Compound; Symmetry; Case; Functional; Remark; Transition level above valence band (+1/0) [eV]
SrBi4ZnO12; P21/m; Vac_O center; ML-HSE06; further charges may be stable; 1.61
BiInSe3; Pnma; Se_In center; ML-HSE06; further charges may be stable; 0.98
Ca2Si2AsP3; C2; La_Ca center; ML-HSE06; further charges may be stable; 1.72
Ca2TiO4; Pnma; Nb_O center; ML-HSE06; further charges may be stable; 3.87
In2O3; R-3c; Fe on In's site; ML-r2SCAN with HSE06 band edges; further charges may be stable; 1.22
Rb5KH6; C2/m; interstitial K; ML-r2SCAN with HSE06 band edges; further charges may be stable; 3.78
Sc2S3; P-1; Br_S center; ML-HSE06; further charges may be stable; 2.21
Mg3V2O8; R-3m; O_i center; ML-HSE06; further charges may be stable; 1.62
Si; P63/mmc; Ni_i center; ML-HSE06; further charges may be stable; 0.14
YAl3(BO3)4; R32; Zr_Y center; ML-r2SCAN with HSE06 band edges; further charges may be stable; 4.70
GaAs; F-43m; Si on Ga's site; ML-HSE06; further charges may be stable; 1.37
La3Y5Sc2Tl10Se20; P1; Vac_Se center; ML-HSE06; further charges may be stable; 1.13
ScN; Fm-3m; O_N center; ML-DD-RSH-CAM; further charges may be stable; 0.94
CuBSeS; Cc, monoclinic; terbium-for-copper substitution; ML-r2SCAN with HSE06 band edges; "further charges may be stable; 4f levels left out"; 1.56
Zn2V2S7; P21/c; Zn_i center; ML-HSE06; further charges may be stable; 1.17
ScTaO4; P2/c; Re_Ta center; ML-HSE06; further charges may be stable; 2.87